Surrogate-model predictions

| Crystal | Theory | Remark | Work of separation [J/m^2] |
|---|---|---|---|
| Na(110) on WO3(010) (monoclinic tungsten trioxide structure) | ML-estimated r²SCAN+rVV10 | this method failed a lab check: a work of adhesion's change between two substrates | 1.69 |
| Li(111) with a VNi3(001) overlayer | ML-estimated r²SCAN+rVV10 | - | 2.48 |
| Ir(110) with a Ti(0001) overlayer | ML-estimated r²SCAN+rVV10 | - | 6.82 |
| MoO3(100) with a MgTe(11-20) overlayer | ML-estimated r²SCAN+rVV10 | - | 0.58 |
| c-BN(110) with an AlSb(110) overlayer | ML-estimated r²SCAN+rVV10 | - | 0.53 |
| P3121 GaPO4(10-10) on P63/mmc BaNiO3(10-10) | ML-estimated r²SCAN+rVV10 | - | 0.48 |
| Bi2Te2Se(0001) with a Zn(0001) overlayer | ML-estimated r²SCAN+rVV10 | this method failed a lab check: work of separation | 0.45 |
| CuTe(001) with a TiAlN2(001) [rock salt (100)] overlayer | ML-estimated r²SCAN+rVV10 | - | 1.17 |
| ThTe(110) with a ZrTe3(10-1) overlayer | ML-estimated r²SCAN+rVV10 | - | 1.65 |
| RuO2(101) with a ZrB12(111) overlayer | ML-estimated r²SCAN+rVV10 | - | 3.84 |
| P63/mmc Mo2GaC(0001) on Fm-3m PbF2(111) | ML-estimated r²SCAN+rVV10 | this method failed a lab check: work of separation | 1.23 |
| Fm-3m K2Se(111) on Pn-3m SiC2N4(111) | ML-estimated r²SCAN+rVV10 | - | 1 |
| Hf(0001) on ZrO2(101) (tetragonal zirconia structure) | ML-estimated r²SCAN+rVV10 | this method failed a lab check: a work of adhesion's change between two substrates | 2.35 |
| Pm-3m YMg(111) on Fm-3m PbTe(100) | ML-estimated r²SCAN+rVV10 | this method failed a lab check: work of separation | 1.88 |
| P63/mmc Os(0001) on I-42d CaGeN2(001) | ML-estimated r²SCAN+rVV10 | this method failed a lab check: work of separation | 2.87 |
| tetragonal MoO2(101) with a Hf(10-11) overlayer | ML-estimated r²SCAN+rVV10 | - | 4.17 |
| Pd4Se(001) with a Hf(0001) overlayer | ML-estimated r²SCAN+rVV10 | - | 4.95 |
| PdHg(111) with a Ni2Si(001) overlayer | ML-estimated r²SCAN+rVV10 | - | 3.23 |
| P-3m1 Ag2F(01-11) on P42/mnm IrO2(100) | ML-estimated r²SCAN+rVV10 | - | 1.91 |
| R-3 ZnPdF6(0001) on P-3m1 PtS2(0001) | ML-estimated r²SCAN+rVV10 | - | 0.32 |
| Fm-3m Ir2P(100) on F-43m ScPdSb(100) | ML-estimated r²SCAN+rVV10 | this method failed a lab check: work of separation | 3.35 |
| I4/mmm Mn2Au(001) on F-43m DyNiSb(110) | ML-estimated r²SCAN+rVV10 | this method failed a lab check: work of separation | 2.45 |
| trigonal SiO2(10-10) with a Pt3Si(110) overlayer | ML-estimated r²SCAN+rVV10 | this method failed a lab check: work of separation | 2.6 |
| Si(111) with a TlErS2(0001) overlayer | ML-estimated r²SCAN+rVV10 | - | 0.73 |